Estimates for ideal, clean interfaces

Formula	Theory	Remark	Work of separation [J/m²]
TaMoN(001) (P4/nmm) on a NiSb(10-10) (P6<sub>3</sub>/mmc) substrate	ML-r²SCAN+rVV10	-	1.3
Cu<sub>3</sub>Au(111)/Co2Si-structured Ni<sub>2</sub>Si(100) interface	ML-r²SCAN+rVV10	this method has passed no lab check, and failed one on pairs that react	3
MgB<sub>2</sub>(10-10) (P6/mmm) on an InN(0001)A (P6<sub>3</sub>mc) substrate	ML-r²SCAN+rVV10	this method failed a lab check: work of separation	3.2
Fm-3m NbN(100) on Pm-3n Cr3Si(100)	ML-r²SCAN+rVV10	-	4
Pnnm CaBr2(110) on F-43m ScPtSb(110)	ML-r²SCAN+rVV10	-	0.6
P4/mmm CuAu(110) on Fm-3m Ni(110)	ML-r²SCAN+rVV10	-	3.3
Cu<sub>2</sub>CdSiTe<sub>4</sub>(103) (I-42m) on an AgAlSe<sub>2</sub>(103) (I-42d) substrate	ML-r²SCAN+rVV10	-	0.9
InBi(102) (P4/nmm) on a ScAl<sub>3</sub>(111) (Pm-3m) substrate	ML-r²SCAN+rVV10	-	1.1